Estimates for ideal, clean interfaces

estimated r2SCAN+rVV10 run on tungsten(110) on N-ended ditantalum nitride (0001) (ε-Fe2N type) (remark: this method has passed no lab check, and failed one on pairs that react) finished: reversible work per unit area to separate the interface into two free surfaces = 4.2 J/m^2
estimated r2SCAN+rVV10 run on KAs(001) covered by barium fluoride (110) finished: work per unit area to separate the interface into two free surfaces = 0.6 J/m^2
estimated r2SCAN+rVV10 run on BaAgSb(10-10) covered by potassium(110) (remark: this method failed a lab check: work of separation) finished: work per unit area to separate the interface into two free surfaces = 0.4 J/m^2
estimated r2SCAN+rVV10 run on dicobalt silicide (100) covered by MnGa(001) finished: work per unit area to separate the interface into two free surfaces = 4.8 J/m^2
estimated r2SCAN+rVV10 run on thallium bromide (110) covered by strontium fluoride (110) finished: work per unit area to separate the interface into two free surfaces = 0.6 J/m^2
estimated r2SCAN+rVV10 run on thorium(IV) nitride (0001) covered by Ca4As2O(001) finished: work per unit area to separate the interface into two free surfaces = 0.9 J/m^2
estimated r2SCAN+rVV10 run on P-3m1 SiTe2(01-11) on Pm-3m MgAu(100) finished: work per unit area to separate the interface into two free surfaces = 1.4 J/m^2
estimated r2SCAN+rVV10 run on Lu2WO6(001) covered by nickel antimonide (10-10) (remark: this method failed a lab check: work of separation) finished: work per unit area to separate the interface into two free surfaces = 0.9 J/m^2